# Machine-learning estimates for materials that may not exist (not calculations)

Mo in the Al matrix (T = 650 K) by ML-DFT (r2SCAN) -> GB segregation free energy -0.34 eV
FeAs2 in Pnnm, #58, substitutional boron on the arsenic site (BAs), under the most favorable growth conditions for the defect by ML-r2SCAN with HSE06 band edges (remark: further charges may be stable) -> ΔH_f (E_F = E_VBM + E_g/2) 2.77 eV
Cu2CdTiSe4 in Pcca, #54, neutral copper vacancy (VCu), in the copper-rich limit by ML-DFT (r2SCAN) -> E_f 0.41 eV
tetragonal TiAl3(101) contact on trigonal HfSe2(0001) by ML-r2SCAN+rVV10 with HSE06 band edges (remark: this method failed a lab check) -> barrier height Φ_Bn 0.17 eV
Lu2ZnO4 in Pbca by ML-r2SCAN+U -> predicted bandgap energy 3.24 eV
Sm2US5 in Pnma, #62 by ML-DFT (r2SCAN) -> ε_∞ (r2SCAN) 8.2
amorphous HfSiO4/Mg3Ca interface, with 4.5 O/nm² at the interface by ML-DFT (r2SCAN) (remark: a learned potential made the glass) -> unrelaxed W_sep 2.21 J m⁻²
CsCuMoS4 in I-4, #82 by ML-DFT (r2SCAN) -> conduction-band effective mass 2.12 mₑ
Sr4CoNi7B8 in R32, #155 by ML-DFT (r2SCAN) -> ρ(300 K) 47 micro-ohm cm
Y2Zn2Co3Ge4Pd2 in P-3m1 by ML-DFT (r2SCAN) -> incompressibility 118 GPa
Al(IO3)F2 in P63, #173 by ML-DFT (r2SCAN) -> high-frequency dielectric constant 2.93
Cs2LiFeO3 in P213, #198, temperature: 300 by ML-DFT (r2SCAN) -> isotope-pure κ_ph at T = 300 K, averaged over directions (BTE, r2SCAN) 1.06 W/(m·K)
HfNb2Co in Immm, #71 by ML-DFT (r2SCAN) -> heat of formation -0.08 eV/atom
Co2CuSnGe in Pmma, #51 by ML-DFT (PBEsol) -> G 75 GPa
SrAl2GeO6 in C2/m, #12 by ML-DFT (r2SCAN) -> ε_∞ (r2SCAN) 2.97
SmBi2O4Br in Pmmm, #47, temperature: 300 K by ML-DFT (r2SCAN) -> k_L (no isotope scattering) 5.7 W/(m·K)
Rb3BiTe3 in P213, #198, (110) slab, from the bulk band edges by ML-r2SCAN+rVV10 -> ionization potential 4.59 eV
Ni3Ge4 in P63/mmc, (0001) surface by ML-DFT (r2SCAN) -> E_ads of NH3 (r2SCAN) -0.78 eV
Th6VGa in Im-3, (310) surface by ML-DFT (r2SCAN) -> ΔE_H* (r2SCAN) -0.94 eV
β-(AlxGa1−x)2O3 (x = 0.625)/β-Al1.25In0.25Ga0.5O3 heterojunction, coherently strained to (−201)-oriented β-Al1.25In0.5Ga0.25O3 by an ML model of a dielectric-dependent hybrid+SOC (remark: this method failed a lab check) -> barrier height for holes going from β-Al1.25Ga0.75O3 to β-Al1.25In0.25Ga0.5O3 -0.13 eV
MgHg3S4 in P-4m2, #115 by ML-DFT (r2SCAN) -> ε_∞ (r2SCAN) 7.26
fcc Al, dilute solid solution of barium by ML-DFT (r2SCAN) -> heat of solution ΔH_sol from the pure element 3.25 eV
ZrWO2 in P21/m, #11, (111) slab by ML-DFT (r2SCAN) -> vacuum work function 3.42 eV
Y2SnTe4 in C2/m, #12, (10-2) slab by ML-r2SCAN+rVV10 -> surface energy per unit area 0.37 J m⁻²